Estimates, from a fitted model

# ML-estimated volume per atom [Å³]
NaPb₂C₂O₆F is 13.35
BaLiLaO₃ is 15.79
Fe₄NiGeB₂ is 10.02
CdH₈C₈N₂Cl is 11.46
In₂H₄PdCl₂ is 17.96
K₂NiPO₄F is 13.96
LiAlIr is 13.51
TiSi₁.₆₄Al₀.₃₆ is 14.42